Approximate values: calculated results with some random noise added.

For the valence offset (film less substrate) for P-3m1 ZrS2(0001) on P3121 Se(10-10), the approximate r²SCAN+rVV10 with HSE06 band edges value is about -1.3 eV.
Estimated shift of the electron barrier for a-Ti0.50(Si,Ge)0.50/Si0.5Ge0.5 interface model 6 with B_Ge in plane 4 (site 3, first shell of 1 Ge and 3 Si) (approximate r²SCAN (VASP, relaxed)): about 0.6 eV.
Going by approximate r²SCAN, the transition level above valence band (+2/0) for the complex formed by a Sn-on-Hf substitution and a S-on-O substitution in baddeleyite-type hafnium dioxide (remark: a level of S_O–Sn_Hf may be missing) should be about 1.1 eV.
[approximate r²SCAN with HSE06 band edges] The hole barrier for the silicon(100)/platinum silicide interface, with segregated Li (remark: this method failed its lab check) is about 0.6 eV.
In approximate r²SCAN+rVV10 with HSE06 band edges, the valence offset (film less substrate) associated with praseodymium niobate (22-1) grown on RbLuS2(0001) (remark: 4f levels left out) is -4.84 eV.
Result for the complex formed by a Sc-on-Hf substitution and a Nb-on-Hf substitution in m-hafnium dioxide, approximate HSE level, transition level above valence band (-1/-2): about 4.6 eV.
This section concerns Ag alloyed with Cu (T = 700 K), whose segregation energy at the deepest site in approximate r²SCAN is -0.05 eV.
For reference, the approximate r²SCAN lowest energy found relative to the nearest pair (charge 0, 3.56 Å apart) for the complex formed by a substitutional S dopant and a substitutional Be dopant in cubic diamond (carbon) is about 3.11 eV.
Using approximate HSE, we find that the binding energy (positive if they attract) (between neutral defects) for the complex formed by a Ga vacancy defect and a N-on-O substitution in monoclinic gallia (remark: N_O–v_Ga can rearrange into a lower defect; v_Ga can rearrange into a lower defect) is 3.06 eV.
